Surrogate-model predictions

compound; case; theory; remark; transition level above valence band (+2/+1) [eV]
rutile SnO₂; Mo_Sn–I_O complex; surrogate hybrid DFT (HSE06); shallow levels aren't counted; 2